These calculated values have been blurred a little, so none is exact

approximate HSE06 predicts that the F_O substitutional defect and Hf substituting for Al on neighbouring sites in theta-Al2O3 (space group C2/m) has a -1/-2 level, VBM-referenced of 5.9 eV. approximate HSE06 predicts that a vacancy of Si next to interstitial H in α-quartz SiO2 (space group P3221) (remark: v_Si–H_i(-1) may not be converged) has a location of ε(-1/-2) above the valence band edge of 4.6 eV. approximate HSE06 predicts that a vacancy of N next to interstitial H in β-Si3N4 (remark: v_N–H_i(-4) may not be converged; at or just beyond a band edge in HSE06) has a -3/-4 charge-state transition energy above the VBM of 6.17 eV. approximate HSE06 predicts that substitutional As on the Ga site immediately neighbouring Te occupying one As site in zinc-blende GaAs (space group F-43m) has a +1/0 level relative to the VBM of 1.19 eV. approximate HSE06 gives a nearest-neighbor pair of an extra, interstitial lithium atom and silicon at a hafnium site in baddeleyite-type HfO2 a +1/-1 charge-state transition energy above the VBM of 4.37 eV. approximate HSE06 predicts that a nearest-neighbor pair of zinc on the silicon site and arsenic on the silicon site in diamond cubic Si (space group Fd-3m) has a transition level above valence band (0/-1) of 0.33 eV. approximate HSE06 predicts that F on C's site next to N on C's site in 4H-SiC (space group P63mc) (remark: F_C–N_C(+4) may not be converged) has a thermodynamic charge transition level (+4/+2) from the valence band of 0.79 eV. approximate HSE06 gives a silicon atom occupying a hafnium site beside magnesium substituting for hafnium in Hf0.5Zr0.5O2 in hafnia's polar orthorhombic form, with Hf and Zr in alternate (001) planes (remark: the host may rearrange around Mg_Hf–Si_Hf(0)) a thermodynamic 0/-2 level above the valence band of 1.4 eV. approximate HSE06 predicts that the In-on-Ge substitution in the first coordination shell of one In atom in place of a host Ge atom in diamond-cubic Ge has a ε(0/-1) above the valence band maximum of 0.53 eV. approximate HSE06 predicts that Al at a site normally held by In in the first coordination shell of Al substituting for In in c-In2O3 has a +1/0 level, VBM-referenced of 0.53 eV. approximate HSE06 predicts that Mg at a site normally held by Al directly beside the Al vacancy in wurtzite AlN (remark: Mg_Al–v_Al(+2) can rearrange into a lower defect; the host may rearrange around Mg_Al–v_Al(+2); Mg_Al–v_Al can rearrange into a lower defect) has an energy of the +2/0 transition above the valence band top of 0.19 eV. approximate HSE06 predicts that the N_O-N_O complex in rock-salt MgO has a transition level above valence band (+2/-1) of 2.05 eV. approximate HSE06 predicts that one O atom in place of a host F atom with Y on the Ca sublattice as its nearest neighbour in alpha-CaF2 (remark: the host may rearrange around O_F–Y_Ca(-2)) has an energy of the 0/-2 transition above the valence band top of 9.28 eV. approximate HSE06 gives Nb on Mo's site next to P on S's site in 2H-MoS2 (space group P63/mmc) a thermodynamic 0/-1 level above the valence band of 0.85 eV. approximate HSE06 gives F substituting for O paired with an O vacancy in HfSiO4 (space group I41/amd) a transition level above valence band (+1/-1) of 5.43 eV. approximate HSE06 predicts that the Ga_Sn-Ga_Sn pair in rutile SnO2 (remark: the host may rearrange around Ga_Sn–Ga_Sn(+1)) has a position of the +1/0 level above the VBM of 0.38 eV. approximate HSE06 gives the 1NN complex of Al at a site normally held by Ga with Li on the Ga sublattice in β-Ga2O3 an energy of the -1/-2 transition above the valence band top of 1.58 eV. approximate HSE06 predicts that the nearest-neighbour configuration of a single Sc atom replacing Zr and Ge at a site normally held by Zr in monoclinic ZrO2 (space group P21/c) has a -1/-3 level relative to the VBM of 3.08 eV. approximate HSE06 predicts that Al on the Zn site paired with a F atom at an interstitial site in InGaZnO4 (space group P2/m) (an ordered alloy) (remark: the host may rearrange around Al_Zn–F_i(+1)) has a +1/0 level relative to the VBM of 0.61 eV. approximate HSE06 gives the B_Ge-V_Si pair in SiGe, ordered as zinc blende (the real alloy is random) a 0/-1 level, VBM-referenced of 0.42 eV. approximate HSE06 predicts that the Si_Sb-V_Ga complex in zinc-blende GaSb (remark: Si_Sb–v_Ga can rearrange into a lower defect) has a ε(-2/-3) referenced to the valence band edge of 0.35 eV. approximate HSE06 gives a single N vacancy directly beside C substituting for Ga in wurtzite GaN (remark: C_Ga–v_N can rearrange into a lower defect) a transition level for +2/+1 relative to the VBM of 2.38 eV. approximate HSE06 predicts that a complex of C replacing an As atom and substitutional C on the As sublattice in c-BAs has a thermodynamic charge transition level (0/-2) from the valence band of 0.42 eV. approximate HSE06 predicts that a complex of Ga replacing a Ti atom and a H interstitial in rutile TiO2 (remark: sensitive to the host's soft mode) has an energy of the 0/-1 transition above the valence band top of 3.35 eV. approximate HSE06 gives a complex of an Al atom occupying a C site and Si substituting for C in diamond a 0/-1 level relative to the VBM of 3.08 eV.